Surrogate-model predictions for real and hypothetical materials (not simulated directly).

At the ML-r²SCAN shifted to the HSE06 gap level, Cs3In2Na2P7Sb8Sn4 (I-4) shows a RI at 589 nm (polarization ⊥ c) of 4.43. According to ML-r²SCAN, Hf2MnPd2Pt4 (I4/mmm) has a visible transmittance T_vis at a film thickness of 10 nm of 15.1 %. According to ML-r²SCAN + SOC, O8RaSi3Zn (P-1) has a band gap Eg including spin-orbit coupling (r2SCAN) of 4.73 eV. According to ML-r²SCAN+rVV10, the (103) face of ClNSi (Pmmn) (from the bulk band edges) has a CBM depth below vacuum of 2.60 eV.